# Properties predicted by machine learning for possibly hypothetical materials (not calculations)

formula, functional, remark, threshold shift [V]
amorphous SiO2/HfO2 with an oxide layer of 50% Eu and 50% Yb, ML-DFT (r2SCAN), a learned potential made the glass; this method failed a lab check; the HfO2 is largely crystalline, -0.343
amorphous SiO2/HfO2 gate stack with 75% Sn–25% B oxide dipole layer, ML-DFT (r2SCAN), a learned potential made the glass; this method failed a lab check; the HfO2 is largely crystalline, -0.041
amorphous SiO2/HfO2 gate stack with 50% La–50% Yb oxide dipole layer, ML-DFT (r2SCAN), a learned potential made the glass; this method failed a lab check; the HfO2 is largely crystalline, -0.468
amorphous SiO2/HfO2 with an oxide layer of 75% Ta and 25% Bi, ML-DFT (r2SCAN), a learned potential made the glass; this method failed a lab check; the HfO2 is largely crystalline, -0.369
"(La,V)O_x-inserted amorphous SiO2/HfO2 at a cation dose of 3.6×10¹⁴ cm⁻² (50% La, 50% V)", ML-DFT (r2SCAN), a learned potential made the glass; this method failed a lab check; the HfO2 is largely crystalline, -0.386
amorphous SiO2/HfO2 gate stack with 75% K–25% Ba oxide dipole layer, ML-DFT (r2SCAN), a learned potential made the glass; this method failed a lab check; the HfO2 is largely crystalline, -1.951
amorphous SiO2/HfO2 gate stack with 75% Po–25% B oxide dipole layer, ML-DFT (r2SCAN), a learned potential made the glass; this method failed a lab check; the HfO2 is largely crystalline, -0.895
amorphous SiO2/HfO2 gate stack with 50% Gd–50% Tm oxide dipole layer, ML-DFT (r2SCAN), a learned potential made the glass; this method failed a lab check; the HfO2 is largely crystalline, -0.345
amorphous SiO2/HfO2 with an oxide layer of 75% Lu and 25% P, ML-DFT (r2SCAN), a learned potential made the glass; this method failed a lab check; the HfO2 is largely crystalline, -0.247
amorphous SiO2/HfO2 with an oxide layer of V, ML-DFT (r2SCAN), a learned potential made the glass; this method failed a lab check; the HfO2 is largely crystalline, -0.233
amorphous SiO2/HfO2 gate stack with 75% Ba–25% Li oxide dipole layer, ML-DFT (r2SCAN), a learned potential made the glass; this method failed a lab check; the HfO2 is largely crystalline, -1.304
amorphous SiO2/HfO2 gate stack with 75% Ce–25% Nd oxide dipole layer, ML-DFT (r2SCAN), a learned potential made the glass; this method failed a lab check; the HfO2 is largely crystalline, -0.490